Surrogate-model predictions

formula & functional & remark & result \\
\hline
MoSi$_2$ (110)/MoP (10-10) interface & surrogate r2SCAN+rVV10 & - & ideal work of separation (W$_{sep}$) 2.31 J/m2 \\
Zr$_3$AlN (001)/MgTi$_2$O$_5$ (001) interface & surrogate r2SCAN+rVV10 & this method failed a lab check: work of separation & ideal work of separation (W$_{sep}$) 2.59 J/m2 \\
TiTe$_2$ (0001)/Cs$_2$TeCl$_6$ (111) interface & surrogate r2SCAN+rVV10 & this method failed a lab check: work of separation & ideal work of separation (W$_{sep}$) 0.22 J/m2 \\
P4/mbm Hf3Ge2(111) on P63/mmc Lu(10-11) & surrogate r2SCAN+rVV10 & - & ideal work of separation (W$_{sep}$) 3.21 J/m2 \\
P63/mmc Hf(0001) on R-3 ZnPtF6(01-12) & surrogate r2SCAN+rVV10 & this method failed a lab check: work of separation & ideal work of separation (W$_{sep}$) 6.58 J/m2 \\
I4/mmm TiGa3(001) on F-43m TbNiSb(110) & surrogate r2SCAN+rVV10 & this method failed a lab check: work of separation & ideal work of separation (W$_{sep}$) 2.28 J/m2 \\
Ra (110)/Ag (100) interface & surrogate r2SCAN+rVV10 & - & ideal work of separation (W$_{sep}$) 1.39 J/m2 \\
NbC (100)/PrOBr (001) interface & surrogate r2SCAN+rVV10 & this method failed a lab check: work of separation & ideal work of separation (W$_{sep}$) 0.38 J/m2 \\
ZrW$_2$ (110)/HgIn (11-20) interface & surrogate r2SCAN+rVV10 & - & ideal work of separation (W$_{sep}$) 3.22 J/m2 \\
Ge (110)/C-type Pr$_2$O$_3$ (110) interface & surrogate r2SCAN+rVV10 & - & ideal work of separation (W$_{sep}$) 1.53 J/m2 \\
Fd-3m HfW2(110) on R-3m LiPb(11-20) & surrogate r2SCAN+rVV10 & - & ideal work of separation (W$_{sep}$) 2.41 J/m2 \\
NbIr (101)/IrSi (011) interface & surrogate r2SCAN+rVV10 & - & ideal work of separation (W$_{sep}$) 3.81 J/m2 \\
Ti$_5$Te$_4$ (100)/Ca$_2$Ge (001) interface & surrogate r2SCAN+rVV10 & this method failed a lab check: work of separation & ideal work of separation (W$_{sep}$) 0.7 J/m2 \\
Hf$_2$Ge (211)/LaS (100) interface & surrogate r2SCAN+rVV10 & - & ideal work of separation (W$_{sep}$) 1.54 J/m2 \\
YGa$_2$ (0001)/AlF$_3$ (01-12) interface & surrogate r2SCAN+rVV10 & this method failed a lab check: work of separation & ideal work of separation (W$_{sep}$) 1.25 J/m2 \\
Mn$_2$Au (110)/MoN (10-10) interface & surrogate r2SCAN+rVV10 & - & ideal work of separation (W$_{sep}$) 2.87 J/m2 \\
WB$_2$ (0001)/SrF$_2$ (111) interface & surrogate r2SCAN+rVV10 & this method failed a lab check: work of separation & ideal work of separation (W$_{sep}$) 0.72 J/m2 \\
ScNi$_2$ (110)/SrTl (100) interface & surrogate r2SCAN+rVV10 & - & ideal work of separation (W$_{sep}$) 2.59 J/m2 \\
Cu$_{15}$Si$_4$ (100)/NbP (001) interface & surrogate r2SCAN+rVV10 & - & ideal work of separation (W$_{sep}$) 3.89 J/m2 \\
Pnma TiSi(210) on I41md TaP(001) & surrogate r2SCAN+rVV10 & - & ideal work of separation (W$_{sep}$) 3.97 J/m2 \\
Cd (0001) coating on MoSi$_2$ (001) & surrogate r2SCAN+rVV10 & this method has passed no lab check, and failed one on pairs that react & separation work 1.46 J/m2 \\
Na(110) on Ca-ended CaTiO3(010) (orthorhombic perovskite structure) & surrogate r2SCAN+rVV10 & this method failed a lab check: a work of adhesion's change between two substrates & separation work 0.48 J/m2 \\
NbTe$_2$ (20-1)/SrMg$_2$N$_2$ (0001) interface & surrogate r2SCAN+rVV10 & this method failed a lab check: work of separation & ideal work of separation (W$_{sep}$) 0.74 J/m2 \\
P63/mmc Ru(0001) on P6422 TaSi2(10-11) & surrogate r2SCAN+rVV10 & - & ideal work of separation (W$_{sep}$) 4.48 J/m2 \\